Rb3KAu6S5 in P31m, (11-22) slab
functional: ML-r²SCAN
surface energy σ: 0.3 J m⁻²

YVCu2P2O9 in P21/c, (10-2) surface, from the bulk band edges
functional: ML-HSE
ionization potential: 5.8 eV

cubic HoTl(110)/rhombohedral In5Cl9(01-12) interface
functional: ML-r2SCAN+rVV10
remark: this method failed a lab check
separation work: 1.3 J m⁻²

Si0.92Sc0.05Al0.03O1.19N0.51 glass
functional: ML-r²SCAN
remark: a learned potential made the glass
estimated bandgap energy with band tails included: 3.3 eV

bilayer of CoPtTe4
functional: ML-r2SCAN+rVV10
remark: this method failed a lab check
interfacial work of separation: 0.72 J m⁻²

SrO–Nb2O5 glass (87 mol% SrO, 13 mol% Nb2O5)
functional: ML-r²SCAN
remark: a learned potential made the glass
zero-frequency dielectric constant: 15

Sn in I4_1/amd, dilute Rh impurity
functional: ML-r²SCAN
solution energy referenced to the solute's elemental chemical potential: -0.4 eV

YPd2Ga3 in P-1
functional: ML-r²SCAN
ωp: 3.9 eV

Co3Tl on a HfO2 substrate
functional: ML-r²SCAN
remark: a learned potential made the glass
W_sep (unrelaxed): 0.4 J m⁻²

amorphous Te36Ga25Se39
functional: ML-r²SCAN
remark: a learned potential made the glass
zero-frequency dielectric constant: 19

GeMn(CuO3)2 in R-3
functional: ML-r2SCAN+U and HSE06
static εr: 18

amorphous Si70Mg23Ba7 oxide
functional: ML-r²SCAN
remark: a learned potential made the glass
zero-frequency dielectric constant: 6.0

YPt5 in P6/mmm, neutral vacant yttrium site, Y-rich
functional: ML-r²SCAN
E_form: 5.8 eV

RhGa deposited on ZnO(10-10)
functional: ML-r²SCAN
specific interfacial energy: 1.3 J m⁻²

Ca5Ga6O14 in P2_1/c
functional: ML-r²SCAN
static εr: 11

ScMn3N3P4 in P-6m2
functional: ML-r²SCAN
elastic shear modulus: 108 GPa

amorphous Si67Al33 oxynitride with 10% N
functional: ML-r2SCAN+rVV10
remark: a learned potential made the glass
formation energy: -2.8 eV atom⁻¹

AlAs/CdxMg1−xSe (x = 0.375), strained to ZnTe (001)
functional: ML-HSE06 with spin–orbit coupling
remark: this method failed a lab check
conduction band offset of the second layer with respect to the first layer: -0.1 eV

Fr3WH7 in Fmm2, sulfur on the hydrogen site
functional: ML-r2SCAN with HSE06 band edges
remark: further charges may be stable
(+1/0) charge transition level above the VBM: 1.4 eV

Ta5GeSb2 in I4/mcm
functional: ML-r²SCAN
formation energy: -0.2 eV atom⁻¹

Ta5In2Fe2Ni9Mo4 in P4/mmm, (112) surface
functional: an ML model of the study of adsorption in HSE06+D4 (starting from r2SCAN's structures)
S adsorption energy (HSE06+D4): -3.2 eV

CaSnS2 in P2_1/c
functional: ML-r²SCAN
elastic shear modulus: 25 GPa

Ga16B7As15P8 in P4/mmm, platinum on the phosphorus site
functional: ML-r2SCAN with HSE06 band edges
remark: further charges may be stable
(+1/0) charge transition level above the VBM: 0.3 eV

SiO2–La2O3–CaO–TiO2 glass (80.6 mol% SiO2, 4.7 mol% La2O3, 8.4 mol% CaO, 6.3 mol% TiO2)
functional: ML-r2SCAN+rVV10
remark: a learned potential made the glass
formation energy: -3.1 eV atom⁻¹